{"formula": "Cl solute in Au at 650 K", "xc": "ML-r2SCAN meta-GGA", "free energy of segregation to grain boundaries [eV]": -0.5}
{"formula": "Cl solute in W at 700 K", "xc": "ML-r2SCAN meta-GGA", "free energy of segregation to grain boundaries [eV]": -2.8}
{"formula": "Nb solute in Au at 400 K", "xc": "ML-r2SCAN meta-GGA", "free energy of segregation to grain boundaries [eV]": -0.2}
{"formula": "Br solute in Ru at 650 K", "xc": "ML-r2SCAN meta-GGA", "free energy of segregation to grain boundaries [eV]": -1.6}
{"formula": "Tl solute in Cu at 750 K", "xc": "ML-r2SCAN meta-GGA", "free energy of segregation to grain boundaries [eV]": -0.7}
{"formula": "S in Ru at 850 K", "xc": "ML-r2SCAN meta-GGA", "free energy of segregation to grain boundaries [eV]": -1.6}
{"formula": "La solute in Al at 500 K", "xc": "ML-r2SCAN meta-GGA", "free energy of segregation to grain boundaries [eV]": -1.8}
{"formula": "Cd in Cu at 850 K", "xc": "ML-r2SCAN meta-GGA", "free energy of segregation to grain boundaries [eV]": -0.5}